# Values estimated by a neural network for known or invented materials

K4SiSnSe12 (No. 10); ML-r2SCAN+rVV10 (remark: without LO-TO splitting); top zone-centre optical mode: 388 cm-1